In place of calculations or measurements, all entries below give a machine-learned model's estimate of what the named method would yield. Some random noise has been added.

Method: ML-estimated r²SCAN; property: interface segregation energy; structure: S on the Si sublattice at the interface of CuTe on Si(001) (remark: an idealized interface); value: -1.5 eV.
Checked the ML-estimated r²SCAN segregation energy (dopant energy at the best interface site minus that inside the semiconductor) for one N atom in an interstitial position at the Y3Si5/Ge(001) interface (remark: an idealized interface) and got -2.59 eV.
The short answer is that the ML-estimated r²SCAN minimum segregation energy (interface minus semiconductor interior, at the most favourable site) for the Ni2Ga3/Ge(001) interface with the C-on-Ge substitution (remark: an idealized interface) is -0.5 eV.
In ML-estimated r²SCAN, the dopant segregation energy associated with Rh on Ge(110) with Na at an interstitial site at the interface (remark: an idealized interface) is about -1.7 eV.
The segregation energy per dopant atom for one Na atom in an interstitial position at the Si(001) face beneath a layer of YNi (remark: an idealized interface), according to ML-estimated r²SCAN, is about -1.32 eV.
With exchange and correlation described by ML-estimated r²SCAN, the best-site segregation energy (interface minus semiconductor interior) for a single Ru interstitial at the SiGe(001) face beneath a layer of LuSi (remark: an idealized interface) is -1.7 eV.
As for Se on the Si sublattice placed at the HfGe2-on-Si(110) interface (remark: an idealized interface), the bulk-to-interface transfer energy (dopant energy at the best interface site minus that in the semiconductor) with ML-estimated r²SCAN comes out at -2.3 eV.
The ML-estimated r²SCAN prediction for the interface segregation energy (referenced to the dopant inside the semiconductor, negative if the best interface site attracts it) of an interstitial Zn atom at the Si(001) face beneath a layer of a-Y2O3 (remark: an idealized interface; a learned potential made the glass) is about -0.85 eV.
In the ML-estimated r²SCAN description of Ru at an interstitial site at the interface that Si(111) forms with Ta3Sn (remark: an idealized interface), the segregation energy per atom (most stable interface position minus a position inside the semiconductor) is -3.0 eV.
